Surrogate-model predictions

hexagonal Ta3AlC2(0001)/cubic SiC2N4(111) stack / estimated r2SCAN+rVV10 (remark: this method failed a lab check: work of separation) / work of separation: 1.96 J m-2
cubic ScAl3(110)/half-Heusler LiAlSi(110) stack / estimated r2SCAN+rVV10 (remark: this method failed a lab check: work of separation) / work of separation: 1.98 J m-2
tetragonal NbPd3(101)/tetragonal FeNi(100) stack / estimated r2SCAN+rVV10 / work of separation: 4.77 J m-2
cubic NiMnSb(100)/tetragonal TaTe4(100) stack / estimated r2SCAN+rVV10 / work of separation: 1.47 J m-2
Pnma Ca2Si(011) on Fddd Sc2S3(001) / estimated r2SCAN+rVV10 / work of separation: 1.73 J m-2
L12 VRh3(100)/tetragonal ZrO2(001) stack / estimated r2SCAN+rVV10 (remark: this method failed a lab check: work of separation) / work of separation: 2.69 J m-2
cubic HfC(100)/trigonal Ti6O(10-10) stack / estimated r2SCAN+rVV10 / work of separation: 2.99 J m-2
hexagonal NbAu2(10-10)/cubic YbHg(110) stack / estimated r2SCAN+rVV10 / work of separation: 2.65 J m-2
face-centered cubic Ag(110)/rhombohedral Al2O3(01-12) stack / estimated r2SCAN+rVV10 (remark: this method failed a lab check: work of separation) / work of separation: 0.82 J m-2
tetragonal BaNb7O9(001)/orthorhombic SrHfO3(010) stack / estimated r2SCAN+rVV10 (remark: this method failed a lab check: work of separation) / work of separation: 2.65 J m-2
bcc Mo(110)/cubic CdTe(100) stack / estimated r2SCAN+rVV10 (remark: this method failed a lab check: work of separation) / work of separation: 1.92 J m-2
P63/mmc NiSb(0001) on P6/mmm NbB2(11-20) / estimated r2SCAN+rVV10 / work of separation: 3.71 J m-2